Sr3Ru on amorphous Al2O3 with 4.5 O/nm² between them / ML-r²SCAN (remark: a learned potential made the glass) / unrelaxed work of adhesion: 2.3 J/m2
crystalline Hf3TiN4 on amorphous Al2O3 with 2 O/nm² between them / ML-r²SCAN (remark: a learned potential made the glass) / unrelaxed work of adhesion: 3.7 J/m2
CaIr/a-HfO2 interface, with 7 interfacial O atoms per nm² / ML-r²SCAN (remark: a learned potential made the glass) / unrelaxed work of adhesion: 3.1 J/m2
PtTl/a-ZrO2 interface / ML-r²SCAN (remark: a learned potential made the glass) / unrelaxed work of adhesion: 0.3 J/m2